Li2Mg10Sc4AlZn5Rh2 [Amm2] / ML-r2SCAN / hyperbolic bandwidth 0.000 eV